Surrogate-model predictions

Q: What does ML-HSE06 give for the As_La substitutional defect with Al substituting for La as its nearest neighbour in hexagonal La2O3 (remark: shallow levels aren't counted)?
A: The ε(-2/-4) referenced to the valence band edge is 4.44 eV.

Q: What does ML-estimated HSE06 give for the nearest-neighbour pair of Te at a site normally held by N and an interstitial Be atom in β-Si3N4 (space group P63/m)?
A: The defect-pair binding energy for Te_N(+1) + Be_i(0) → Te_N–Be_i(+1) is 0.82 eV.